# Learned estimates of DFT results for materials that may not exist (not simulated directly)

Calculations on PrHfTaO6 in #102 with ML-r2SCAN shifted to the HSE06 gap (remark: 4f levels left out) yield a predicted onset above band gap of 0.315 eV.

With ML-r2SCAN+rVV10 shifted to the HSE06 gap, we obtain for B18H30CoS8O10 in #2 a predicted onset above band gap of 0.986 eV.

Calculations on CaAlNbO5 in #15 with ML-r2SCAN shifted to the HSE06 gap yield a predicted onset above band gap of 0.259 eV.

With ML-r2SCAN+rVV10 shifted to the HSE06 gap, we obtain for Pb2CdO2Br2 in #12 a predicted onset above band gap of 0.308 eV.

With ML-r2SCAN+U shifted to the HSE06 gap, we obtain for Li2NiCl4 in Cmmm a predicted onset above band gap of 0.270 eV.

With ML-r2SCAN+rVV10 shifted to the HSE06 gap, we obtain for K2BaCdAs2 in #72 a predicted onset above band gap of 0.194 eV.

Calculations on Rb2CuF5 in #62 with ML-r2SCAN shifted to the HSE06 gap yield a predicted onset above band gap of 0.030 eV.

Calculations on Ba2MnS2F2 in #115 with ML-r2SCAN+rVV10 shifted to the HSE06 gap yield a predicted onset above band gap of 0.185 eV.

With ML-r2SCAN+U shifted to the HSE06 gap, we obtain for Tl2CoMnBr6 in #189 a predicted onset above band gap of 0.198 eV.

With ML-r2SCAN shifted to the HSE06 gap, we obtain for Mg3CoSn3Cl15 in #115 a predicted onset above band gap of 0.128 eV.

Calculations on C5H12N2O in C2/c with ML-r2SCAN+rVV10 shifted to the HSE06 gap yield a predicted onset above band gap of 0.169 eV.

With ML-r2SCAN shifted to the HSE06 gap, we obtain for Rb3NaBe2Br8 in P-3m1 a predicted onset above band gap of 0.167 eV.

With ML-r2SCAN shifted to the HSE06 gap, we obtain for K8ZrMo6O24 in #12 a predicted onset above band gap of 0.042 eV.

With ML-r2SCAN shifted to the HSE06 gap, we obtain for Sb(CN2)F in #11 a predicted onset above band gap of 0.305 eV.

With ML-r2SCAN+rVV10 shifted to the HSE06 gap, we obtain for As2AuVS4 in P21/c a predicted onset above band gap of 0.162 eV.

Calculations on Rb3EuV2O8 in #11 with ML-r2SCAN shifted to the HSE06 gap yield a predicted onset above band gap of 0.010 eV.